Estimates from a network trained on simulations for known or invented materials

ML-r²SCAN gives tetragonal Cu2GeAlSe4 (I-4) a current spin polarisation P of -13 %.

ML-r²SCAN+rVV10 gives triclinic selenium dichloride (SeCl2) (P1) an atomic volume of 29.1 Å3/atom.